{"formula": "tetragonal CaCo2Ga2", "sg": "#139", "case": "neutral Ga vacancy, Ga-rich", "xc": "ML-r2SCAN", "E_form [eV]": 2.28}
{"formula": "non-crystalline Ge–Se (35 at.% Ge and 65 at.% Se)", "xc": "an ML model of a learned potential", "density [g/cm3]": 4.05}